Ca4CuGa [P2_1/m, No. 11] by ML-r2SCAN -> bare intraband plasma frequency ħω_p 2.35 eV
In6GaSi2Pd6 [P-3m1, No. 164] by ML-r2SCAN -> bare intraband plasma frequency ħω_p 5.37 eV
PdZn2Au2 [Cmc2_1, No. 36] by ML-r2SCAN -> bare intraband plasma frequency ħω_p 6.21 eV
Ti2PtCo [Cmcm] by ML-r2SCAN -> bare intraband plasma frequency ħω_p 2.99 eV
HoZnSn [P6_3/mmc, No. 194] by ML-r2SCAN -> bare intraband plasma frequency ħω_p 2.51 eV
CoNi9Mg2 [P4/mmm] by ML-r2SCAN -> bare intraband plasma frequency ħω_p 4.87 eV
LiTaMn4 [F-43m, No. 216] by ML-r2SCAN -> bare intraband plasma frequency ħω_p 2.17 eV
Ba4PtAu12 [Im-3m, No. 229] by ML-r2SCAN -> bare intraband plasma frequency ħω_p 3.78 eV
TiTaNi [C2/m, No. 12] by ML-r2SCAN -> bare intraband plasma frequency ħω_p 3.75 eV
W2ReRh3 [P-6m2, No. 187] by ML-r2SCAN -> bare intraband plasma frequency ħω_p 6.16 eV
Zn7Al2Bi2 [C2/m, No. 12] by ML-r2SCAN -> bare intraband plasma frequency ħω_p 6.08 eV
BaZnCa3 [P2_12_12_1, No. 19] by ML-r2SCAN -> bare intraband plasma frequency ħω_p 1.49 eV
Y5B5Te2Pt6Rh9Se3 [P-6m2, No. 187] by ML-r2SCAN -> bare intraband plasma frequency ħω_p 2.77 eV
PrPtSn [Pnma, No. 62] by ML-r2SCAN -> bare intraband plasma frequency ħω_p 3.42 eV
Ni9Sn4Ir2 [I-42m] by ML-r2SCAN -> bare intraband plasma frequency ħω_p 2.79 eV
HfBiGa3 [I4mm] by ML-r2SCAN -> bare intraband plasma frequency ħω_p 4.39 eV